About these data: all values are estimated by a machine-learned model of the named method and are neither calculated nor measured. Some random noise has been added.

The table lists the estimated r2SCAN minimum segregation energy (interface minus semiconductor interior, at the most favourable site) for a substitutional S atom at the interface of Ge (001) with an overlayer of Zr3Au (remark: an idealized interface) as -3.8 eV.
Density functional theory with estimated r2SCAN puts the bulk-to-interface transfer energy (dopant energy at the best interface site minus that in the semiconductor) for the W interstitial at the interface of TaGe2 (CrSi2 type) on Ge (111) (remark: an idealized interface) at -3.98 eV.
In estimated r2SCAN, the bulk-to-interface transfer energy (dopant energy at the best interface site minus that in the semiconductor) associated with a single Sc interstitial in the interfacial region of Cd (hcp)/Si (001) (remark: an idealized interface) is about -1.5 eV.
For reference, the estimated r2SCAN best-site segregation energy (interface minus semiconductor interior) for substitutional C on the Si site at the boundary between SiGe3 (001) and a film of amorphous Al0.7Ca0.3O1.35 (remark: an idealized interface; a learned potential made the glass) is -1.0 eV.
For the segregation energy per dopant atom of the Ag interstitial at the interface of Cu3Se2 on Si (001) (remark: an idealized interface), estimated r2SCAN yields -1.8 eV.
For the energy of segregation (dopant at the optimal interface site minus dopant in the semiconductor) of substitutional S where Y3Si5 meets SiGe (001) (remark: an idealized interface), estimated r2SCAN yields -3.0 eV.
For a system consisting of an interface between Sc5Si3 and SiGe (001) containing the C_Si substitutional defect (remark: an idealized interface), the estimated r2SCAN energy of segregation (dopant at the optimal interface site minus dopant in the semiconductor) is -1.5 eV.
The predicted segregation energy per atom (most stable interface position minus a position inside the semiconductor) for an interstitial Zn atom at the boundary between Ge (110) and a film of Co (hcp) (remark: an idealized interface), using estimated r2SCAN, is about -2.9 eV.
The estimated r2SCAN number for the dopant segregation energy (best interface site relative to the semiconductor interior, negative if the interface is preferred) of N at a site normally held by Si placed at the Li (bcc)-on-Si (111) interface (remark: an idealized interface) is -2.9 eV.
For an extra Cl atom between lattice sites at the boundary between Si (111) and a film of Cr (remark: an idealized interface), we find the estimated r2SCAN best-site segregation energy (interface minus semiconductor interior) to be about -2.8 eV.
The short answer is that the estimated r2SCAN segregation energy for interstitial Pd located at the SiGe (001)/Cr3Si boundary (remark: an idealized interface) is about -1.83 eV.
In the case of one F atom in an interstitial position in the interfacial region of ScAl3/Si (110) (remark: an idealized interface), the best-site segregation energy from estimated r2SCAN is -2.1 eV.
In the case of Fe at an interstitial site located at the Ge (001)/ErSi (CrB type) boundary (remark: an idealized interface), the interface segregation energy (lowest-energy interface site minus semiconductor bulk site) from estimated r2SCAN is about -2.3 eV.
Entry for P substituting for Si at the interface that Si (111) forms with ScIr (remark: an idealized interface): estimated r2SCAN bulk-to-interface transfer energy (dopant energy at the best interface site minus that in the semiconductor) = -0.7 eV.
In the case of an extra Zn atom between lattice sites at the plane of contact between Ti3Pt5 (relaxed from COD 1522192) and Si (111) (remark: an idealized interface), the segregation energy (minimum dopant energy over interface sites minus its energy within the semiconductor) from estimated r2SCAN is -2.1 eV.
With the estimated r2SCAN functional, the interface segregation energy for the Zr interstitial at the plane of contact between amorphous Nb2O5 and Si (001) (remark: an idealized interface; a learned potential made the glass) works out to about -1.96 eV.
With exchange and correlation described by estimated r2SCAN, the best-site segregation energy (interface minus semiconductor interior) for an extra Zn atom between lattice sites placed at the VN-on-Si (001) interface (remark: an idealized interface) is about -1.2 eV.
